These calculated values have been blurred a little, so none is exact

formula	symmetry	case	functional	remark	result
monoclinic Ga2O3	-	nearest-neighbour pair of a single Zr atom replacing Ga and the Hf_Ga substitutional defect	approximate HSE06	-	binding energy (attraction positive) for Hf_Ga(+1) + Zr_Ga(+1) → Hf_Ga–Zr_Ga(+2) -0.26 eV
sphalerite ZnSe	-	vacancy left by a missing Zn atom paired with N substituting for Se at nearest-neighbour distance	approximate HSE06	N_Se–v_Zn can rearrange into a lower defect	fixed-charge binding energy for N_Se(-1) + v_Zn(-1) → N_Se–v_Zn(-2) 0.05 eV
monoclinic ZrO2	-	F substituting for O paired with a F_i interstitial	approximate HSE06	F_O–F_i can rearrange into a lower defect; F_i can rearrange into a lower defect	reaction energy gain for F_O(0) + F_i(-1) → F_O–F_i(-1) 0.64 eV
polar orthorhombic HfO2	-	1NN complex of a vacancy left by a missing Hf atom with one F atom in place of a host O atom	approximate HSE06	F_O–v_Hf can rearrange into a lower defect; v_Hf(-4) may not be converged; v_Hf can rearrange into a lower defect	binding energy at E_F = mid-gap 1.39 eV
antiferrodistortive SrTiO3	-	Na-on-Sr substitution with Al occupying one Ti site as its nearest neighbour	approximate HSE06	sensitive to the host's soft mode; the perfect host can distort, which the reference lacks	reaction energy gain for Al_Ti(-1) + Na_Sr(-1) → Al_Ti–Na_Sr(-2) -0.31 eV
InGaZnO4	P2/m	N on O's site next to a vacancy of O, an ordered alloy	approximate HSE06	the host may rearrange around N_O–v_O(+4); N_O–v_O(+4) may not be converged; the host may rearrange around N_O(+2)	binding energy associated with N_O(+2) + v_O(+2) → N_O–v_O(+4) -0.69 eV
α-quartz SiO2	P3221	F-on-O substitution and the Al-on-Si substitution side by side	approximate HSE06	-	binding energy associated with Al_Si(0) + F_O(+1) → Al_Si–F_O(+1) 1.48 eV
BN	F-43m	C_N-V_B complex	approximate HSE06	C_N–v_B can rearrange into a lower defect	binding energy with the Fermi level at mid-gap 0.26 eV
4H-SiC	-	complex of a single N atom replacing C and N at a site normally held by C at nearest-neighbour separation	approximate HSE06	-	binding energy (positive if they attract) (N_C(+1) + N_C(+1) + 2 e⁻ → N_C–N_C(0)) -0.04 eV
cubic GaAs	-	Se on As's site next to a vacancy of Ga	approximate HSE06	v_Ga can rearrange into a lower defect	binding energy (positive if they attract) (Fermi level at the valence band's top) 0.95 eV
bixbyite In2O3	Ia-3	V_In-F_i complex	approximate HSE06	v_In–F_i(0) can rearrange into a lower defect; the host may rearrange around v_In–F_i(0); v_In–F_i can rearrange into a lower defect; F_i can rearrange into a lower defect	binding energy of the neutral pair 1.28 eV
molybdenite (MoS2)	P63/mmc	selenium atom occupying a sulfur site paired with tungsten on the molybdenum site	approximate HSE06	-	binding energy with the Fermi level at the conduction band's bottom -0.23 eV
wurtzite GaN	-	nearest-neighbor pair of substitutional Mn on the Ga sublattice and substitutional Ge on the Ga sublattice	approximate HSE06	-	association energy for Ge_Ga(+1) + Mn_Ga(-1) → Ge_Ga–Mn_Ga(0) 0.8 eV
diamond-cubic Ge	-	As_Ge-F_i complex	approximate HSE06	-	binding energy with the Fermi level at mid-gap 0.1 eV
α-Al2O3	-	Hf atom occupying an Al site paired with a Zr atom occupying an Al site	approximate HSE06	-	energy released by the reaction Hf_Al(-1) + Zr_Al(-1) → Hf_Al–Zr_Al(-2) 2.24 eV
silicon	-	Au_Si-Sb_Si complex	approximate HSE06	-	binding energy of the complex formed via Au_Si(0) + Sb_Si(+1) → Au_Si–Sb_Si(+1) 0.07 eV
wurtzite ZnO	P63mc	complex of an empty O lattice site and a single Cu atom replacing Zn at nearest-neighbour separation	approximate HSE06	-	binding energy (positive if they attract) (between neutral defects) 0.33 eV
rutile GeO2	P42/mnm	vacancy on the Ge sublattice as a nearest neighbour of the Sb_Ge substitutional defect	approximate HSE06	v_Ge can rearrange into a lower defect	fixed-charge binding energy for Sb_Ge(+1) + v_Ge(-3) → Sb_Ge–v_Ge(-2) 1.95 eV
HfSiO4	I41/amd	complex of N in place of one O atom and Ti substituting for Hf	approximate HSE06	-	energy gain upon N_O(+2) + Ti_Hf(0) → N_O–Ti_Hf(+2) 1.18 eV
wurtzite AlN	-	Zn on Al's site next to Zn on Al's site	approximate HSE06	-	pair binding energy for a Fermi level at the conduction band's bottom -0.71 eV
zinc-blende AlAs	F-43m	nearest-neighbor pair of the As vacancy and the Al vacancy	approximate HSE06	v_Al can rearrange into a lower defect	binding energy (positive if they attract) (v_Al(0) + v_As(+2) → v_Al–v_As(+2)) 2.53 eV
bixbyite Sc2O3	-	silicon atom occupying a scandium site paired with silicon on the scandium site	approximate HSE06	-	binding energy (positive if they attract) (Si_Sc(+1) + Si_Sc(+1) → Si_Sc–Si_Sc(+2)) -0.04 eV
Hf0.5Zr0.5O2 in hafnia's polar orthorhombic form, with Hf and Zr in alternate (001) planes	-	nearest-neighbor pair of Y at a Zr site and Ti in place of one Hf atom	approximate HSE06	-	binding energy of the -1 complex 0.15 eV
zinc-blende ZnTe	-	Te vacancy and a single Al atom replacing Zn on neighbouring sites	approximate HSE06	Al_Zn–v_Te can rearrange into a lower defect; v_Te can rearrange into a lower defect	binding energy (positive if they attract) (Al_Zn(+1) + v_Te(+2) → Al_Zn–v_Te(+3)) -1.22 eV